Estimated by a model fitted to DFT

The (Cd_Hf–H_i) defect complex in ferroelectric orthorhombic HfO2 was studied in ML-estimated HSE06, where its E_b for Cd_Hf^+1 + H_i^+1 → (Cd_Hf-H_i)^+2 (isolated defects minus complex) equals 0.27 eV.